Estimates, from a fitted model

# ML-estimated Debye temperature [K]
AgC6: 430
CoZn2Ba2P2O2: 280
CuInHgSe3: 180
NbZrTe: 250
Fe0.46Ni0.54: 430
Al0.01Ga0.99As: 340
Bi3MnB2 (space group P6/mmm): 190
YSbTe (space group P4/nmm): 250
Nb0.2Zr0.8: 190
Al5IrLa: 400
K0.95Tl0.05W2O6: 350
Y0.94Fe0.06MnO3: 510
SrGeP (space group P4/nmm): 300
LuGe4Pt: 270
SrSi2Rh2: 350
In2Rh3: 290